Rough figures, taken from calculations and perturbed at random.

Method: approximate HSE06; property: relative solute energy in bulk Si$_{0.75}$Ge$_{0.25}$ (solute in bulk Si taken as zero); structure: substitutional Pb on Ge or Si sites at the Si$_{0.75}$Ge$_{0.25}$/Si(001) interface (impurity sheet density 1.69×10¹⁴ cm⁻²) (remark: the alloy is an ordered stand-in); value: about 0.0 eV.
Result for interstitial Cu at the Al$_{0.25}$Ga$_{0.75}$As/GaAs(001) interface (impurity sheet density 1.56×10¹⁴ cm⁻²), approximate HSE06 level, dopant energy in bulk Al$_{0.25}$Ga$_{0.75}$As relative to bulk GaAs: -0.05 eV.
With the approximate r²SCAN functional, the relative solute energy in bulk Si$_{0.5}$Ge$_{0.5}$ (solute in bulk Si taken as zero) for substitutional N on Ge or Si sites at the Si$_{0.5}$Ge$_{0.5}$/Si(111) interface (impurity sheet density 1.95×10¹⁴ cm⁻²) (remark: another sort of site lies lower; the alloy is an ordered stand-in) works out to 0.0 eV.
For Tl in place of Ge or Si at the interface of Si0.5Ge0.5 on Si(001) (1.69×10¹⁴ per cm²) (remark: the alloy is an ordered stand-in), approximate HSE06 gives the relative solute energy in bulk Si$_{0.5}$Ge$_{0.5}$ (solute in bulk Si taken as zero) as about -0.5 eV.
Next is As replacing N at the interface between AlN and the GaN(0001) substrate (impurity sheet density 2.85×10¹⁴ cm⁻²), where approximate r²SCAN puts the dopant energy in bulk AlN relative to bulk GaN at 1.56 eV.
For N replacing P at the interface between In$_{0.5}$Al$_{0.5}$P and the In$_{0.5}$Ga$_{0.5}$P(001) substrate (impurity sheet density 1.55×10¹⁴ cm⁻²), we find the approximate HSE06 dopant energy in bulk In$_{0.5}$Al$_{0.5}$P relative to bulk In$_{0.5}$Ga$_{0.5}$P to be -0.6 eV.
With the approximate r²SCAN functional, the dopant energy in bulk In$_{0.25}$Ga$_{0.75}$N relative to bulk GaN for As replacing N at the interface between In$_{0.25}$Ga$_{0.75}$N and the GaN(0001) substrate (impurity sheet density 2.85×10¹⁴ cm⁻²) works out to -0.20 eV.
If you need the energy of transfer from bulk Si$_{0.75}$Ge$_{0.25}$ to bulk silicon for Cl_i at the Si/Si$_{0.75}$Ge$_{0.25}$(001) heterointerface (impurity sheet density 1.66×10¹⁴ cm⁻²) (remark: the alloy is an ordered stand-in), approximate r²SCAN gives about 0.06 eV.
As for B substituting for Ga or In at the In$_{0.25}$Ga$_{0.75}$As/GaAs(001) interface (impurity sheet density 1.56×10¹⁴ cm⁻²), the dopant energy in bulk In$_{0.25}$Ga$_{0.75}$As relative to bulk GaAs with approximate HSE06 comes out at about -0.1 eV.
Checked the approximate HSE06 relative solute energy in bulk Si$_{0.75}$Ge$_{0.25}$ (solute in bulk Si taken as zero) for substitutional Al on Ge or Si sites at the Si$_{0.75}$Ge$_{0.25}$/Si(001) interface (impurity sheet density 1.69×10¹⁴ cm⁻²) (remark: the alloy is an ordered stand-in) and got -0.24 eV.
If approximate r²SCAN is used for Cu in an interfacial interstitial site of the GaP/Si(001) heterostructure (impurity sheet density 1.69×10¹⁴ cm⁻²), the resulting relative solute energy in bulk GaP (solute in bulk Si taken as zero) is about 0.7 eV.
